Neural-network predictions for known or invented materials (not simulated directly).

crystal & symmetry & functional & static ε$_r$ \\
\hline
Ge1 Rh1 V1 & #216 & ML-DFT (r2SCAN) & 41 \\
C4 Mn3 Ni1 O12 & #7 & ML-r²SCAN+U and HSE06 & 8 \\
La2 O6 W1 & #13 & ML-r²SCANh & 24 \\
As2 Br9 Cs3 & #62 & ML-r²SCAN+rVV10 & 13 \\